RbKH2Cl4 in I422, No. 97 by ML-HSEsol → estimated E_gap 6.90 eV
CsPaTa2Br4O6 in P-1, No. 2 by ML-GW (G0W0 from r2SCAN) → estimated E_gap 4.78 eV
AgCa2GaS4 in Cm, No. 8 by ML-evGW0 → estimated E_gap 2.21 eV
RbK4CuAs2 in Cm by ML-HSE06 → estimated E_gap 1.29 eV
CsSbP2S6 in P2_1, No. 4 by ML-HSE06 → estimated E_gap 3.18 eV
BeAl2GeSb4 in I-42m by ML-HSE06+D3 → estimated E_gap 0.64 eV
SrAg4PdAl4Si4O18 in I4_1/amd, No. 141 by ML-HSE06 → estimated E_gap 3.23 eV
C18H10Cl2N2 in P2_1/c, No. 14 by ML-HSE06 → estimated E_gap 2.79 eV
Mg6Be9Ga2Si2Te17 in P2_1, No. 4 by ML-DD-r2SCANH with spin-orbit coupling → estimated E_gap 1.62 eV
Sr2B3Sb2ClO9 in Pnn2, No. 34 by ML-HSE06 → estimated E_gap 4.57 eV
Ba2HfGeO6 in Fm-3m, No. 225 by ML-HSE06 → estimated E_gap 5.80 eV
ordered In0.5Ga0.5Cl2 in Pnma, No. 62 by ML-DD-r2SCANH with spin-orbit coupling → estimated E_gap 5.67 eV
NaGeSb in P6_3mc, No. 186 by ML-HSE06 → estimated E_gap 0.47 eV
Ag7BiTe6S5O in Amm2, No. 38 by ML-HSE06 → estimated E_gap 0.00 eV
Sc6GeC2S3 in C2/m, No. 12 by ML-HSE06 → estimated E_gap 0.00 eV
Ac6In3GaCo2O18 in P-3m1, No. 164 by ML-HSE06 → estimated E_gap 3.69 eV